{"compound": "C6H4ClNO3", "space_group": "P21/c", "method": "ML-GW (G0W0 from r2SCAN)", "estimated bandgap [eV]": 4.37}
{"compound": "Cs3P2", "space_group": "C2/c, no. 15", "method": "ML-HSE06", "estimated bandgap [eV]": 0.04}
{"compound": "Ba3Sr9Bi4B12O36", "space_group": "P-1, no. 2", "method": "ML-HSE06", "estimated bandgap [eV]": 4.47}
{"compound": "Zn4SeS3", "space_group": "I-42m", "method": "ML-HSE06", "estimated bandgap [eV]": 3.10}